Estimates, from a fitted model

Columns: ML-estimated longitudinal sound speed [km s⁻¹]; ML-estimated Debye temperature θ_D [kelvin]; ML-estimated formation enthalpy [eV per atom]; ML-estimated melting point [K]; ML-estimated volume modulus [GPa]
CaSbRh = 4.50 276 -0.86 1617 88
Be2Ge2AsP3 = 6.7 498 -0.31 1504 87
chromium iron rubidium selenide (Cr3Fe2Rb5Se10) = 2.99 172 -0.93 1111 23.0
ScAgS2 = 4.83 264 -1.43 1510 69
zirconium titanium cobalt antimonide (Zr0.92Ti0.08CoSb) (F-43m, No. 216) = 5.5 392 -0.78 1887 134
strontium calcium antimonide (SrCa2Sb2) (P-3m1, No. 164) = 3.88 223 -1.17 1618 32.2
ZnTiRu2P2 = 6.3 397 -0.77 1634 184
molybdenum carbide (MoC) = 8.7 756 -0.19 2913 351